Machine-learning estimates for materials that may not exist (not first-principles results):

Sr2CuGaSe3S (P-1), (01-2) surface, from the bulk band edges | ML-DFT-HSE06 | ionization energy 5.1 eV
a-In2O3–P2O5–SnO2 (51.4 mol% In2O3, 35.5 mol% P2O5, 13.1 mol% SnO2) | ML-r2SCAN+rVV10 (remark: a learned potential made the glass) | formation energy -2.1 eV atom⁻¹